Task: estimate the ML-r2SCAN+U result for Ca2La2O5 in Pnma.
Answer: elastic constant (C44) 45.5 GPa